Estimates from a network trained on simulations for possibly hypothetical materials:

When melt-quenched amorphous (SrO)0.557(SiO2)0.35(Al2O3)0.093 is calculated with ML-DFT-r2SCAN (remark: a learned potential made the glass), the formation energy is -3.2 eV atom⁻¹.